Approximate values from a learned model for known or invented materials (not first-principles results).

With ML-r2SCAN+rVV10 with HSE06 band edges, we obtain for an Ir(001) coating on BiOCl(001) an electron barrier of 0.18 eV. Calculations on Ce(111) on LaScO3(010) (orthorhombic perovskite structure) with ML-r2SCAN+rVV10 with HSE06 band edges yield an electron barrier of 1.78 eV. With ML-r2SCAN+rVV10 with HSE06 band edges, we obtain for a Nb(110) coating on InTaO4(010) an electron barrier of 1.15 eV. Calculations on Re(0001) on LaInO3(010) (orthorhombic perovskite structure) with ML-r2SCAN+rVV10 with HSE06 band edges yield an electron barrier of 1.55 eV. With ML-r2SCAN+rVV10 with HSE06 band edges, we obtain for a Pt3Sn(111) coating on SrMoO4(112) an electron barrier of 1.58 eV. With ML-r2SCAN+rVV10 with HSE06 band edges, we obtain for an AgMg(110) coating on ZnO(10−10) an electron barrier of -0.09 eV. Calculations on a TiN(001) coating on baddeleyite-structured ZrO2(−111) with ML-r2SCAN+rVV10 with HSE06 band edges yield an electron barrier of 0.95 eV. Calculations on Cu(111) on ZrO2(−111) (baddeleyite structure) with ML-r2SCAN+rVV10 with HSE06 band edges yield an electron barrier of 1.55 eV. With ML-r2SCAN+rVV10 with HSE06 band edges, we obtain for an Al(111) coating on tetragonal zirconia-structured ZrO2(101) an electron barrier of 1.24 eV. With ML-r2SCAN+rVV10 with HSE06 band edges, we obtain for a Bi(0001) coating on LiCl(110) an electron barrier of 4.08 eV. Calculations on a CuAu(101) coating on NaTaO3(120) with ML-r2SCAN+rVV10 with HSE06 band edges yield an electron barrier of 0.38 eV. With ML-r2SCAN+rVV10 with HSE06 band edges, we obtain for a Rh(111) coating on LiYF4(101) an electron barrier of 4.65 eV. With ML-r2SCAN+rVV10 with HSE06 band edges, we obtain for a Na(110) coating on CuAlO2(01−12) an electron barrier of 0.85 eV. Calculations on a Rh(001) coating on Li2O(110) with ML-r2SCAN+rVV10 with HSE06 band edges yield an electron barrier of 3.74 eV. Calculations on Rh(001) on BeAl2O4(101) (olivine structure) with ML-r2SCAN+rVV10 with HSE06 band edges yield an electron barrier of 4.92 eV. Calculations on a Fe(110) coating on BaSO4(001) with ML-r2SCAN+rVV10 with HSE06 band edges yield an electron barrier of 3.59 eV. Calculations on a Bi(0001) coating on CaF2(110) with ML-r2SCAN+rVV10 with HSE06 band edges yield an electron barrier of 4.99 eV. Calculations on a Rh(001) coating on Li2SiO3(100) with ML-r2SCAN+rVV10 with HSE06 band edges yield an electron barrier of 3.35 eV. Calculations on a Tl(0001) coating on BaSO4(001) with ML-r2SCAN+rVV10 with HSE06 band edges yield an electron barrier of 3.57 eV. With ML-r2SCAN+rVV10 with HSE06 band edges, we obtain for an Ir(001) coating on NaCl(110) an electron barrier of 2.85 eV. Calculations on a Pb(001) coating on YF3(001) with ML-r2SCAN+rVV10 with HSE06 band edges yield an electron barrier of 4.23 eV. With ML-r2SCAN+rVV10 with HSE06 band edges, we obtain for an AgMg(110) coating on anatase-structured TiO2(101) an electron barrier of 0.09 eV. Calculations on a La(001) coating on Li3PO4(110) with ML-r2SCAN+rVV10 with HSE06 band edges yield an electron barrier of 2.80 eV. With ML-r2SCAN+rVV10 with HSE06 band edges, we obtain for an Au(001) coating on La2SiO5(100) an electron barrier of 3.62 eV. Calculations on Fe(110) on YTaO4(010) (M′-fergusonite structure) with ML-r2SCAN+rVV10 with HSE06 band edges yield an electron barrier of 1.14 eV. With ML-r2SCAN+rVV10 with HSE06 band edges, we obtain for an Al(001) coating on Sc2O3(110) an electron barrier of 1.49 eV. With ML-r2SCAN+rVV10 with HSE06 band edges, we obtain for Ir(111) on Si3N4(10−10) (β-silicon nitride structure) an electron barrier of 3.98 eV. Calculations on Pd(111) on ZnTiO3(10−14) (ilmenite structure) with ML-r2SCAN+rVV10 with HSE06 band edges yield an electron barrier of 1.91 eV. With ML-r2SCAN+rVV10 with HSE06 band edges, we obtain for a La(111) coating on AlF3(11−20) an electron barrier of 2.31 eV. With ML-r2SCAN+rVV10 with HSE06 band edges, we obtain for a K(110) coating on Sr2TiO4(001) an electron barrier of 0.20 eV. With ML-r2SCAN+rVV10 with HSE06 band edges, we obtain for Al3Sc(111) on LiTaO3(11−20) (lithium niobate structure) an electron barrier of 0.90 eV. Calculations on a Pt(001) coating on MgTiO3(0001) with ML-r2SCAN+rVV10 with HSE06 band edges yield an electron barrier of 2.84 eV.